Values estimated by a neural network.

Task: estimate the ML-DFT-r2SCAN result for NaGa20Te4P9Se13 (space group P-42m).
Answer: r2SCAN-calculated ε_inf 8.00

Q: What does ML-r²SCAN+rVV10 give for two-layer PdOS (remark: this method failed a lab check)?
A: The energy per unit area required to separate the layers is 0.397 J/m2.

Q: What does ML-r²SCAN+U give for Ca2MnCu2Ge3TeO14 (space group Imma)?
A: The average electron effective mass is 3.3 m_0.

Task: estimate the ML-DFT-PBEsol result for Au2 Na2 Zn1 (space group I4/mmm).
Answer: E_f -0.20 eV per atom

Task: estimate the ML-r²SCAN+rVV10 with HSE06 band edges result for P42/mnm RuO2(101) on P63/mmc WSe2(0001) (remark: this method failed a lab check).
Answer: n-type Schottky barrier 1.12 eV

Task: estimate the ML-r²SCAN+rVV10 with HSE06 band edges result for the BeO(11-20)/AgCuS(010) interface.
Answer: VBM of the film relative to the substrate -2.87 eV

Task: estimate the ML-DFT-r2SCAN result for Ag2InTe3 (space group Cc).
Answer: modulus of rigidity 8.6 GPa

Q: What does ML-r²SCAN+rVV10 give for monolayer BiOCl on Ir(100)?
A: The work of separation without relaxation is 0.69 J/m2.

Task: estimate the ML-HSE06+SOC result for an InGaAs (87.5% In)/In₀.₃₁₂₅Al₀.₄₃₇₅Ga₀.₂₅As₀.₅Sb₀.₅ heterostructure, (001) orientation, at the in-plane lattice constant of GaAs (remark: this method failed a lab check).
Answer: CBM of the second layer relative to the first layer 0.78 eV

Q: What does ML-r²SCAN+rVV10 with HSE06 band edges give for the SnO(001)/Y₃Al₅O₁₂(110) interface?
A: The VBM of the film relative to the substrate is 3.28 eV.

Task: estimate the ML-DFT-r2SCAN result for a stack with a mixed oxide of terbium (75%) and technetium (25%) between amorphous SiO₂ and amorphous HfO₂ (remark: a learned potential made the glass; this method failed a lab check; the HfO2 is largely crystalline).
Answer: Vth shift -0.350 V

Task: estimate the ML-r²SCAN+rVV10 result for RuAl(110) on Pt2Si(100) (ThH2 structure) (remark: this method failed a lab check).
Answer: reversible work per unit area to separate the interface into two free surfaces 3.73 J/m2